Machine-learning estimates, not calculations

Er(0001) with a PtGe(001) overlayer was studied in ML-predicted r2SCAN+rVV10, where its work of separation equals 3.65 J/m². VRh3(111) with a CoSn2(100) overlayer was studied in ML-predicted r2SCAN+rVV10, where its work of separation equals 2.71 J/m². Within ML-predicted r2SCAN+rVV10, PbCl2(100) with a Ca4Al6O13(100) overlayer is found to have a work of separation of 0.71 J/m². P63/mmc Zr(0001) on P63mc AlN(0001)A was studied in ML-predicted r2SCAN+rVV10 (remark: this method failed a lab check: work of separation), where its work of separation equals 3.48 J/m². BaWO4(001) with a Rh(111) overlayer was studied in ML-predicted r2SCAN+rVV10 (remark: this method failed a lab check: work of separation), where its work of separation equals 0.86 J/m². Within ML-predicted r2SCAN+rVV10, Nb3S4(10-10) with a NdCd(110) overlayer is found to have a work of separation of 1.91 J/m². Ag2BaGeS4(100) with an YAg(110) overlayer was studied in ML-predicted r2SCAN+rVV10 (remark: this method failed a lab check: work of separation), where its work of separation equals 1.72 J/m². Within ML-predicted r2SCAN+rVV10, Immm Ti3B4(001) on R-3m RbLaS2(10-14) (remark: this method failed a lab check: work of separation) is found to have a work of separation of 0.93 J/m². BiAlO3(11-20) with a LaZn(110) overlayer was studied in ML-predicted r2SCAN+rVV10 (remark: this method failed a lab check: work of separation), where its work of separation equals 3.38 J/m². cubic ZnS(100) with a Th(100) overlayer was studied in ML-predicted r2SCAN+rVV10 (remark: this method failed a lab check: work of separation), where its work of separation equals 2.36 J/m². Fm-3m Ca(110) on F-43m BAs(110) was studied in ML-predicted r2SCAN+rVV10 (remark: this method failed a lab check: work of separation), where its work of separation equals 1.85 J/m². Within ML-predicted r2SCAN+rVV10, Pbam Pb3O4(100) on I23 Bi12GeO20(100) is found to have a work of separation of 0.87 J/m².